Estimated by a model fitted to DFT

At the estimated r²SCAN+rVV10 level, a NdS(100) (Fm-3m)/Co2FeSi(100) (Fm-3m) stack shows a work of separation of 2.15 J/m^2. According to estimated r²SCAN+rVV10, a BaMgF4(010) (Cmc21)/KZnF3(100) (Pm-3m) stack has a work of separation of 0.88 J/m^2.